Estimates, from a fitted model

For each compound: ML-estimated Debye θ [K]; ML-estimated thermal conductivity [W/(m K)]; ML-estimated highest zone-centre phonon frequency [cm^-1]; ML-estimated atomic volume Ω [Å³]; ML-estimated bulk modulus K [gigapascals]
PtRu₂Y is 270 17.7 247 16.95 186
Si₀.₂₆Sn₀.₇₄ is 250 8.0 338 29.6 56
LiSi₂Sn₂ is 300 21.4 382 22.9 53
K₁.₀₀₁Ba₀.₉₉₈Ce₀.₀₀₁PO₄ is 340 1.86 1047 15.42 57
InPtSc [No. 62] is 240 15.6 234 19.25 123
Hf₀.₈Mn₂.₂ is 350 6.7 282 14.30 133
RuCs₃Br₆ is 110 0.54 225 37.6 12.9
Zr₂.₃₄Mo₂.₆₆AlN₄ is 520 9.7 646 12.10 232
Pt₇Rb₅ is 150 13.6 223 27.0 48.4
MnGe₀.₉₈Pt₀.₀₂ is 410 5.2 291 13.96 106
RhPrGe₃ is 300 18.9 273 19.22 101
InZn₂AgS₄ is 270 2.19 343 21.9 63
BaP is 220 1.77 370 33.2 37.3
Ta0.81Ru1.19 is 320 13.0 254 15.32 261
Pb₀.₉In₀.₁Se is 170 0.89 69.4 28.5 50
RhMn₃Si is 470 9.0 393 13.37 131
Li0.88Nb3O0.9I3.1 is 180 1.32 653 24.9 37.5
SmCrSi₃ is 420 5.3 418 16.38 108
WBiLu is 210 6.5 188 22.8 100
Nb7V3 is 290 24.0 264 16.89 164
Pd₂S₃ is 230 19.0 438 19.36 41.4
GaP₂NO₇ is 390 3.07 1570 14.41 35.6
Fe0.86Ni0.14 is 430 67 311 11.90 147
Pt₂Ni₂Y is 290 27.7 262 15.79 168
Ga₆In₅Ca₂ is 220 22.1 212 23.0 50.1
FCu₀.₆Mn₁.₄ is 360 12.1 341 13.17 81
Mg₀.₄₂₆Cu₁.₃₅S₀.₉₄Mn₀.₂₈₄ [No. 129] is 310 1.29 345 15.46 86
NiCaSi₃ is 490 32.2 384 16.39 99
BaGe₂Pd₂ is 230 13.0 210 21.6 62
Ni₄CeAs₁₂ is 350 5.5 289 17.49 112
LuNi4Ir2 is 320 26.8 306 14.13 197
NdTe2O is 200 22.7 366 24.6 57